{"compound": "rhenium(0001) deposited on lanthanum phosphate (001) (monazite type)", "method": "ML-r²SCAN+rVV10", "remark": "this method failed a lab check", "ideal work of separation [J m⁻²]": 1.00}
{"compound": "tetragonal Al (aluminium)", "space_group": "I4₁/amd", "system": "dilute N impurity", "method": "ML-DFT-r2SCAN", "solution enthalpy referenced to the pure solute element [eV]": -0.34}
{"compound": "cubic MgBe₇Te₈", "space_group": "F4̄3m", "system": "magnesium vacancy (V_{Mg}), defect formation energy minimized over growth conditions", "method": "ML-r²SCAN+rVV10 with HSE06 band edges", "remark": "further charges may be stable", "formation energy ΔE_f with the Fermi level at the center of the bandgap [eV]": 0.35}
{"compound": "orthorhombic Pd₃Zn", "space_group": "C222₁", "method": "ML-DFT-r2SCAN", "formation energy from the elements [eV per atom]": -0.32}
{"compound": "amorphous Zr35Al34Hf31 oxide", "method": "ML-DFT-r2SCAN", "remark": "a learned potential made the glass", "static dielectric constant": 17.4}
{"compound": "tetragonal ScZr₂Ag", "space_group": "P4mm", "method": "ML-DFT-r2SCAN", "formation energy from the elements [eV per atom]": -0.08}
{"compound": "monoclinic Ba₆Y₂Al₄O₁₅", "space_group": "C2", "method": "ML-r²SCAN, quasi-harmonic to first order", "average linear CTE at room temperature (r2SCAN) [×10⁻⁶ K⁻¹]": 9.9}
{"compound": "CeIrIn5", "space_group": "P4/mmm", "method": "ML-DFT-r2SCAN", "compression modulus [GPa]": 79}
{"compound": "La₂O₃-MgO-GeO₂ glass (molar ratio 31.6:35.5:32.9)", "method": "ML-r²SCAN+rVV10", "remark": "a learned potential made the glass", "modulus of elasticity [GPa]": 87}
{"compound": "tetragonal LaTi₂Si", "space_group": "P4₂/n", "method": "ML-DFT-r2SCAN", "formation energy from the elements [eV per atom]": -0.43}
{"compound": "SiGe(001) contacted by cobalt distannide", "method": "ML-r²SCAN with HSE06 band edges", "remark": "this method failed a lab check", "electron injection barrier [eV]": 0.78}
{"compound": "Ce4Mn2IrPd4Ru4", "space_group": "P-31m", "method": "ML-DFT-r2SCAN", "formation energy from the elements [eV per atom]": -0.47}
{"compound": "barium germanate (001) with a tin monosulfide (100) overlayer", "method": "ML-r²SCAN+rVV10", "remark": "this method failed a lab check", "ideal work of separation [J m⁻²]": 0.47}
{"compound": "Ca3Ta6Ge9H15NO18", "space_group": "R3", "method": "ML-DFT-HSE06", "predicted band-gap energy [eV]": 3.04}
{"compound": "orthorhombic SmLaO₃(120) slab", "space_group": "Pnma", "system": "from the bulk band edges", "method": "ML-DFT-HSE06", "remark": "4f levels left out", "ionization energy [eV]": 5.62}
{"compound": "cubic LiAgAl₂(111) slab", "space_group": "Fm3̄m", "method": "ML-DFT-r2SCAN", "r²SCAN ΔE_ads(C) [eV]": 3.12}
{"compound": "orthorhombic HoTe₃ (holmium tritelluride)", "space_group": "Cmcm", "method": "ML-DFT-HSE06", "remark": "4f levels left out", "predicted band-gap energy [eV]": 0.00}
{"compound": "monoclinic Ba₂ZnSi₂O₇", "space_group": "C2/c", "system": "iron substituting for barium (Fe_{Ba}), defect formation energy minimized over growth conditions", "method": "ML-r²SCAN with HSE06 band edges", "remark": "further charges may be stable", "formation energy ΔE_f with the Fermi level at the center of the bandgap [eV]": 1.85}
{"compound": "GeO₂/HfO₂-doped SiO₂ glass (3 mol% GeO₂ and 2 mol% HfO₂)", "method": "ML-r²SCAN+rVV10", "remark": "a learned potential made the glass", "formation energy E_f [eV per atom]": -2.95}
{"compound": "NiAs-type cobalt monoarsenide", "method": "ML-DFT-r2SCAN", "ħω_p [eV]": 4.82}
{"compound": "amorphous As24Sb23S53", "method": "an ML model of a learned potential", "ρ [g/cc]": 3.71}
{"compound": "Ca5ZrN4", "space_group": "C2/m", "system": "neutral N vacancy, N-rich", "method": "ML-DFT-r2SCAN", "defect formation energy [eV]": 3.25}
{"compound": "AlN", "space_group": "Fm-3m", "system": "(100) surface, from the bulk band edges", "method": "ML-DFT-HSE06", "ionization energy [eV]": 5.24}
{"compound": "LiAlSnS4", "space_group": "I-4", "method": "ML-DFT-r2SCAN", "electron effective mass [mₑ]": 0.69}